Estimates from a network trained on simulations for possibly hypothetical materials (not simulated directly)

## AlGaAs₂(110) with a Lu₃Si₅ overlayer
ML-r²SCAN results
interfacial energy γ: 0.1 J m-2

## diamond(110) with an IrTe₂ overlayer
ML-r²SCAN results
interfacial energy γ: 4.3 J m-2

## CdS(0001) with a ZrRu₂ overlayer
ML-r²SCAN results
interfacial energy γ: -0.3 J m-2

## ErPt2 on Ge(110)
ML-r²SCAN results
interfacial energy γ: 0.4 J m-2

## YC2 on InGaP2(001)
ML-r²SCAN results
interfacial energy γ: -0.4 J m-2

## InP(100) with a ScCu₂Ga overlayer
ML-r²SCAN results
interfacial energy γ: -0.3 J m-2

## GaAs(100) with a RhGa overlayer
ML-r²SCAN results
interfacial energy γ: 1.1 J m-2

## BAs(001) with a ScAs overlayer
ML-r²SCAN results
interfacial energy γ: 1.1 J m-2

## AlN(101̄0) with a TiPt₃ overlayer
ML-r²SCAN results
interfacial energy γ: 2.0 J m-2

## Hf3Ge2 on InGaAs2(001)
ML-r²SCAN results
interfacial energy γ: 0.3 J m-2

## AlN(0001) with a ScAl₃ overlayer
ML-r²SCAN results
interfacial energy γ: 1.8 J m-2

## 4H-SiC(0001) with a Pt₂Te₃ overlayer
ML-r²SCAN results
interfacial energy γ: 0.9 J m-2